Estimates, from a fitted model

Table. ML-estimated E_g [eV].
CuGa0.95Sn0.05S2 2.36
GeKF5 8.25
SrTb2Se4 2.20
In2Ge2Se7 (space group C2/m, monoclinic) 1.87
Ce0.8Sm0.2N 0.90
TlHoSe2 (space group R-3m) 1.52
Ga2Se0.4Te2.6 1.17
Cu4NiSi1.6Sn0.4S7 1.39